Machine-learning estimates, not calculations

Ni(111)/O-terminated PtCoO2(0001) was studied in surrogate r2SCAN+rVV10 (remark: this method has passed no lab check, and failed one on pairs that react), where its interfacial cleavage energy equals 3.7 J/m^2.
fcc Pd(100) covered by hexagonal Hf(10-11) was studied in surrogate r2SCAN+rVV10, where its work of separation (WoS) equals 5.6 J/m^2.
SiO2(001) [P41212] covered by B2 PrMg(100) was studied in surrogate r2SCAN+rVV10 (remark: this method failed a lab check: work of separation), where its work of separation (WoS) equals 2.9 J/m^2.
hexagonal BaAgSb(0001) covered by tetragonal CuAl2(110) was studied in surrogate r2SCAN+rVV10 (remark: this method failed a lab check: work of separation), where its work of separation (WoS) equals 0.9 J/m^2.
R-3m B(11-20) on Ama2 Sr2SnS4(010) was studied in surrogate r2SCAN+rVV10, where its work of separation (WoS) equals 1.5 J/m^2.
Within surrogate r2SCAN+rVV10, Co(0001) on TaSi2(10−11) (C40 structure) (remark: this method has passed no lab check, and failed one on pairs that react) is found to have an interfacial cleavage energy of 3.9 J/m^2.
cubic LaB6(111) covered by tetragonal Sr2Nb5O9(001) was studied in surrogate r2SCAN+rVV10, where its work of separation (WoS) equals 1 J/m^2.
orthorhombic PtSi(100) covered by hexagonal NbSe2(0001) was studied in surrogate r2SCAN+rVV10, where its work of separation (WoS) equals 1.1 J/m^2.
cubic GaSb(110) covered by hexagonal WSe2(0001) was studied in surrogate r2SCAN+rVV10, where its work of separation (WoS) equals 0.2 J/m^2.
Within surrogate r2SCAN+rVV10, cubic Ag3PO4(100) covered by tetragonal TiAlN2(110) [rock salt (100)] (remark: this method failed a lab check: work of separation) is found to have a work of separation (WoS) of 2.1 J/m^2.
Within surrogate r2SCAN+rVV10, tetragonal Sr2TiO4(110) covered by fcc Ac(100) (remark: this method failed a lab check: work of separation) is found to have a work of separation (WoS) of 1.2 J/m^2.
Pt(001)/PtSi(111) was studied in surrogate r2SCAN+rVV10 (remark: this method has passed no lab check, and failed one on pairs that react), where its interfacial cleavage energy equals 3.9 J/m^2.
413 MAX phase AlTi4N3(0001) covered by cubic TmAu(111) was studied in surrogate r2SCAN+rVV10, where its work of separation (WoS) equals 3.2 J/m^2.
Within surrogate r2SCAN+rVV10, β-WP2(010) covered by TaN(11-20) [P-62m] is found to have a work of separation (WoS) of 1.3 J/m^2.
Within surrogate r2SCAN+rVV10, hexagonal Pt2Ge(11-21) covered by orthorhombic Ag3Sn(021) is found to have a work of separation (WoS) of 2.1 J/m^2.
Within surrogate r2SCAN+rVV10, Pnma Ca3SiO(001) on Immm LiC(101) is found to have a work of separation (WoS) of 1.1 J/m^2.
Within surrogate r2SCAN+rVV10, hexagonal Ho(0001) covered by ZrSi2-type HfGe2(010) is found to have a work of separation (WoS) of 3.2 J/m^2.
Within surrogate r2SCAN+rVV10, hexagonal NiAs(10-10) covered by orthorhombic TiGe2(111) is found to have a work of separation (WoS) of 1.8 J/m^2.
Within surrogate r2SCAN+rVV10, Pm-3m TiRu(110) on P63/mmc Ti(10-10) is found to have a work of separation (WoS) of 4.6 J/m^2.
Within surrogate r2SCAN+rVV10, orthorhombic LaInO3(100) covered by sulvanite-type Cu3VSe4(110) is found to have a work of separation (WoS) of 0.9 J/m^2.
tetragonal Ti3Ge(110) covered by orthorhombic W2C(010) was studied in surrogate r2SCAN+rVV10, where its work of separation (WoS) equals 5.7 J/m^2.
Ce(001)/Sn-terminated Zr2SnC(0001) was studied in surrogate r2SCAN+rVV10 (remark: this method has passed no lab check, and failed one on pairs that react), where its interfacial cleavage energy equals 2.9 J/m^2.
tetragonal YPO4(110) covered by rhombohedral Bi(01-12) was studied in surrogate r2SCAN+rVV10 (remark: this method failed a lab check: work of separation), where its work of separation (WoS) equals 0.3 J/m^2.
zinc-blende ZnTe(111)A covered by cubic TbHg(111) was studied in surrogate r2SCAN+rVV10 (remark: this method failed a lab check: work of separation), where its work of separation (WoS) equals 1.8 J/m^2.
Within surrogate r2SCAN+rVV10, tetragonal Hf3Ge2(100) covered by orthorhombic BaPd(010) is found to have a work of separation (WoS) of 1.7 J/m^2.
Within surrogate r2SCAN+rVV10, cubic NaF(100) covered by bcc Nb(110) (remark: this method failed a lab check: work of separation) is found to have a work of separation (WoS) of 0.4 J/m^2.
orthorhombic Ba5Sb4(201) covered by rock-salt InTe(100) was studied in surrogate r2SCAN+rVV10 (remark: this method failed a lab check: work of separation), where its work of separation (WoS) equals 0.9 J/m^2.
Within surrogate r2SCAN+rVV10, Fm-3m Cu(100) on Pm-3m HoMg(100) is found to have a work of separation (WoS) of 2.8 J/m^2.
Within surrogate r2SCAN+rVV10, Pm-3m BaMoO3(110) on I4/mmm Gd2BiO2(001) is found to have a work of separation (WoS) of 2.1 J/m^2.
cubic ZrRh3(111) covered by cubic Mo3Si(110) was studied in surrogate r2SCAN+rVV10, where its work of separation (WoS) equals 4.6 J/m^2.
cubic NaBr(110) covered by tetragonal CuGaS2(101) was studied in surrogate r2SCAN+rVV10, where its work of separation (WoS) equals 0.5 J/m^2.
Al(001) on SiC(110) (zinc blende structure) was studied in surrogate r2SCAN+rVV10 (remark: this method failed its lab check), where its interfacial cleavage energy equals 2.6 J/m^2.